Output of a DFT surrogate for known or invented materials

formula & space group & functional & remark & predicted slope of Eg versus the natural logarithm of volume [eV] \\
\hline
SrK₄Ge₃O₉ & P4̄ & ML-r2SCAN & - & -3.57 \\
PbTlBr₃ & Pnma & ML-r2SCAN+rVV10 & - & 1.76 \\
Li2Zr2Ag2Ge3O12 & P-1 & ML-r2SCAN & - & 0.39 \\
Ti₂Ag₂Ge₄O₁₃ & P2₁/m & ML-r2SCAN+U & - & 2.80 \\
Mg₁₂H₆O₂Br₄ & C2 & ML-r2SCAN+rVV10 & - & -0.47 \\
In₂ScN₃ & Cmc2₁ & ML-r2SCAN & - & -3.70 \\
Te₂SrAs₄ & Fdd2 & ML-r2SCAN+rVV10 & - & 2.32 \\
CeB₂O₄F & Pbca & ML-r2SCAN+U & - & 0.63 \\
GaK₆P₃ & P1̄ & ML-r2SCAN & - & -3.29 \\
MgRh2RuO6 & R-3c & ML-r2SCAN+rVV10 & - & 0.22 \\
ZnSiSb₂ & I4̄2d & ML-r2SCAN & - & -0.65 \\
C8H11ClO7 & P-1 & ML-r2SCAN+rVV10 & - & 0.73 \\
WCu₂VSeO₉ & P1̄ & ML-r2SCAN+U & - & 0.47 \\
ZnMg₂O₃ & P1 & ML-r2SCAN & - & -3.72 \\
VLiK₂O₄ & Cmc2₁ & ML-r2SCAN & - & -0.58 \\
CoK₆S₄ & P6₃mc & ML-r2SCAN+rVV10 & - & -0.62 \\
RhAsSe & R3̄ & ML-r2SCAN+rVV10 & - & -1.41 \\
Bi₂Fe₄Ca₂O₁₁ & P1̄ & ML-r2SCAN+U & - & 1.62 \\
Zn₃Gd₂H₄S₄ & P1 & ML-r2SCAN+rVV10 & - & -0.27 \\
Ni₃CaGe₄Br₂₄ & P2 & ML-r2SCAN+U & - & 0.72 \\
Pr₂GeTiO₆ & P2₁/c & ML-r2SCAN+U & 4f levels left out & 4.47 \\
Y₄O₄Se₃ & Amm2 & ML-r2SCAN & - & -1.22 \\
Bi₂BaTe₄ & I422 & ML-r2SCAN+rVV10 & - & 1.38 \\
TiZrCaMgO₆ & F4̄3m & ML-r2SCAN & - & -2.84 \\